Estimates for ideal, clean interfaces

* MgH2 (101) with a PbI2 (0001) overlayer: ML-r2SCAN+rVV10 work of separation 0.15 J m⁻²
* Pm-3m NdZn(111) on Fd-3m TiW(110) [bcc (110)]: ML-r2SCAN+rVV10 work of separation 3 J m⁻²
* rhombohedral MoS2 (0001) with a Ru (10-10) overlayer: ML-r2SCAN+rVV10 (remark: this method failed a lab check: work of separation) work of separation 1.73 J m⁻²
* I41md TaP(001) on Pnma Pt2Ge3(001): ML-r2SCAN+rVV10 work of separation 3.9 J m⁻²
* Pnma PdGe(011) on P63/mmc Ru(10-10): ML-r2SCAN+rVV10 work of separation 3.42 J m⁻²
* Fm-3m ZrN(100) on Pm-3m TmIn3(111): ML-r2SCAN+rVV10 work of separation 1.62 J m⁻²
* V3B2 (201) with a TiSi2 (001) [Cmcm] overlayer: ML-r2SCAN+rVV10 work of separation 3.87 J m⁻²
* LiPd (0001) with a tetragonal YSi2 (001) overlayer: ML-r2SCAN+rVV10 work of separation 3 J m⁻²
* TaB2 (10-11) with a TiAl (001) overlayer: ML-r2SCAN+rVV10 work of separation 4.76 J m⁻²
* Pbam Ru5Si3(010) on C2/m As2Te3(100): ML-r2SCAN+rVV10 (remark: this method failed a lab check: work of separation) work of separation 1.56 J m⁻²
* HfS2 (0001) with a TiSe2 (0001) overlayer: ML-r2SCAN+rVV10 (remark: this method failed a lab check: work of separation) work of separation 0.33 J m⁻²
* LaN (100) with a BP (110) overlayer: ML-r2SCAN+rVV10 work of separation 0.88 J m⁻²
* R-3m Pt2Te3(0001) on R-3c LaAlO3(0001): ML-r2SCAN+rVV10 (remark: this method failed a lab check: work of separation) work of separation 0.32 J m⁻²
* Pd (001)/B-terminated Ta2B (001) (CuAl2 structure) interface: ML-r2SCAN+rVV10 (remark: this method has passed no lab check, and failed one on pairs that react) work of separation 4.6 J m⁻²
* MgO2H2 (0001) with a Mo (110) overlayer: ML-r2SCAN+rVV10 (remark: this method failed a lab check: work of separation) work of separation 0.44 J m⁻²
* ZrNi3 (10-10) with a Cu3Sn (001) overlayer: ML-r2SCAN+rVV10 work of separation 3.46 J m⁻²
* BP (110) with an In (101) overlayer: ML-r2SCAN+rVV10 (remark: this method failed a lab check: work of separation) work of separation 1.27 J m⁻²
* Sr3V2O8 (0001) with an Al5C3N (0001) overlayer: ML-r2SCAN+rVV10 work of separation 1.01 J m⁻²
* PbClF (001) with a LuS (100) overlayer: ML-r2SCAN+rVV10 (remark: this method failed a lab check: work of separation) work of separation 0.61 J m⁻²
* Sc2Si2O7 (010) with a RbCl (100) overlayer: ML-r2SCAN+rVV10 work of separation 0.8 J m⁻²
* ZrB12 (111) with a V2GaC (0001) overlayer: ML-r2SCAN+rVV10 work of separation 7.65 J m⁻²
* P4132 Ta3Al2C(110) on P2/c MgWO4(110): ML-r2SCAN+rVV10 (remark: this method failed a lab check: work of separation) work of separation 1.67 J m⁻²
* Zr (0001)/Ta-terminated TaN (10−12) (tungsten carbide structure) interface: ML-r2SCAN+rVV10 (remark: this method has passed no lab check, and failed one on pairs that react) work of separation 3.88 J m⁻²
* CoPt (100) with a Zr (0001) overlayer: ML-r2SCAN+rVV10 work of separation 5.47 J m⁻²